crystal & method & remark & Young's modulus [GPa] \\
\hline
In$_{25.1}$B$_{10.1}$Li$_{3.2}$P$_{2}$O$_{59.5}$ glass & ML-r2SCAN+rVV10 & a learned potential made the glass & 90 \\
amorphous Ti54Si27B19 & ML-r²SCAN & a learned potential made the glass; the modulus is about 15% above a fully relaxed glass's & 171 \\
Hf$_{20.1}$La$_{8.3}$Zr$_{3.5}$Si$_{2.8}$O$_{65.3}$ glass & ML-r2SCAN+rVV10 & a learned potential made the glass & 118 \\
amorphous Ta84Ti16 oxide & ML-r2SCAN+rVV10 & a learned potential made the glass & 95 \\
Ge$_{18.3}$Zr$_{15}$O$_{66.7}$ glass & ML-r2SCAN+rVV10 & a learned potential made the glass & 89 \\
SiB$_{1.941}$ glass (density 2.171 g/cm³) & ML-r2SCAN+rVV10 & a learned potential made the glass & 165 \\
Hf$_{27.6}$Y$_{6.9}$O$_{65.5}$ glass & ML-r2SCAN+rVV10 & a learned potential made the glass & 143 \\
GeSe$_{2}$S glass & ML-r2SCAN+rVV10 & a learned potential made the glass & 12.7 \\
amorphous Ga49Hf30Al21 oxide & ML-r2SCAN+rVV10 & a learned potential made the glass & 130 \\
non-crystalline FeZrNbB (atomic ratio Fe:Zr:Nb:B = 39:30:12:19) & ML-r²SCAN & a learned potential made the glass; the modulus is about 15% above a fully relaxed glass's & 118 \\
GeSiTeS glass (atomic ratio Ge:Si:Te:S = 5:45:19:31) & ML-r2SCAN+rVV10 & a learned potential made the glass & 29.9 \\
B$_{19.8}$Zr$_{7.5}$Hf$_{6}$Al$_{4.1}$O$_{62.7}$ glass & ML-r2SCAN+rVV10 & a learned potential made the glass & 88 \\
InAsS glass (atomic ratio In:As:S = 18:37:45) & ML-r2SCAN+rVV10 & a learned potential made the glass & 29.3 \\
Ga$_{21}$In$_{12.5}$Sn$_{5.4}$O$_{61.1}$ glass & ML-r2SCAN+rVV10 & a learned potential made the glass & 117 \\
Hf$_{21.9}$Mg$_{11.1}$Zr$_{4.1}$O$_{63}$ glass & ML-r2SCAN+rVV10 & a learned potential made the glass & 144 \\
amorphous N58Hf42 oxide & ML-r2SCAN+rVV10 & a learned potential made the glass & 68 \\
non-crystalline FeCoMg (atomic ratio Fe:Co:Mg = 73:18:9) & ML-r²SCAN & a learned potential made the glass; the modulus is about 15% above a fully relaxed glass's & 135 \\
Zr$_{20.8}$Ta$_{8.1}$B$_{3.6}$O$_{67.4}$ glass & ML-r2SCAN+rVV10 & a learned potential made the glass & 119 \\
Si$_{22.4}$Al$_{6.4}$B$_{5.3}$La$_{1.4}$O$_{64.5}$ glass & ML-r2SCAN+rVV10 & a learned potential made the glass & 62 \\
amorphous Co64B18Mg9Al9 & ML-r²SCAN & a learned potential made the glass; the modulus is about 15% above a fully relaxed glass's & 152 \\
Si–Ti–Al–O–N glass (28.8 at.% Si, 6.2 at.% Ti, 3.9 at.% Al, 31.1 at.% O and 29.9 at.% N) & ML-r2SCAN+rVV10 & a learned potential made the glass & 155 \\
amorphous C64Zr25Si11 at 2.072 g/cm³ & ML-r2SCAN+rVV10 & a learned potential made the glass & 155 \\
Hf$_{17.7}$Y$_{11.7}$Al$_{3.2}$Ta$_{2.8}$O$_{64.7}$ glass & ML-r2SCAN+rVV10 & a learned potential made the glass & 133 \\
cobalt-boron-phosphorus amorphous alloy (78 at.% Co, 16 at.% B and 6 at.% P) & ML-r²SCAN & a learned potential made the glass; the modulus is about 15% above a fully relaxed glass's & 172 \\